# Machine-learning estimates for materials that may not exist (not calculations)

## Pm-3m KTaO3 (100)/P4_2/mnm MgSb2O6 (100) interface
ML-r2SCAN+rVV10 results
remark: this method failed a lab check
work of separation (WoS): 0.87 J/m²

## P2_1/c As2S3 (010)/Fm-3m Cu (111) interface, coincidence cell 2
ML-r2SCAN+rVV10 results
remark: this method failed a lab check
work of separation (WoS): 1.19 J/m²

## C2/m HgCdO2 (100)/Fm-3m ZrO2 (110) interface
ML-r2SCAN+rVV10 results
remark: this method failed a lab check
work of separation (WoS): 1.22 J/m²

## R-3m RbDyS2 (10-14)/P4/nmm BiOBr (001) interface
ML-r2SCAN+rVV10 results
remark: this method failed a lab check
work of separation (WoS): 0.31 J/m²

## R-3m GaGeTe (0001)/R-3m RbLuO2 (0001) interface
ML-r2SCAN+rVV10 results
remark: this method failed a lab check
work of separation (WoS): 0.28 J/m²

## P-62m CaAgP (10-10)/Cmc2_1 Ag5SbS4 (110) interface
ML-r2SCAN+rVV10 results
remark: this method failed a lab check
work of separation (WoS): 1.38 J/m²

## R-3m Y2C (0001)/Pm-3m ThTe (110) interface
ML-r2SCAN+rVV10 results
remark: this method failed a lab check
work of separation (WoS): 1.69 J/m²

## Pn-3m Ag2O(110) on P42/mnm SnO2(110), fit 3
ML-r2SCAN+rVV10 results
remark: this method failed a lab check
work of separation (WoS): 1.39 J/m²